According to ML-HSE06, Cd2HfRuO6 (P21/c) has a birefringence Δn of 0.059.